Surrogate-model predictions

{"compound": "4H-SiC", "space_group": "P63mc", "system": "Se at a Si site beside O on the C site", "method": "estimated HSE06", "complex binding energy for total charge 0 [eV]": 2.44}
{"compound": "polar orthorhombic HfO2", "system": "F at a site normally held by O paired with a single La atom replacing Hf at nearest-neighbour distance", "method": "surrogate HSE06", "binding energy (positive if they attract) (between neutral defects) [eV]": 5.33}
{"compound": "wurtzite GaN", "space_group": "P63mc", "system": "complex of a Sc_Ga substitution and a Fe interstitial", "method": "ML-predicted HSE06", "fixed-charge binding energy (q = 0) [eV]": 0.34}